Formula, Symmetry, Method, Lowest plasma frequency [eV]
monoclinic PdMg13, C2/m, ML-DFT-r2SCAN, 4.95
orthorhombic Ir6CoGa8In, Pmna, ML-DFT-r2SCAN, 2.58
tetragonal Ca7Pt2Pu, I4/mmm, ML-DFT-r2SCAN, 1.31
Lu2MgGe2, C2, ML-DFT-r2SCAN, 2.03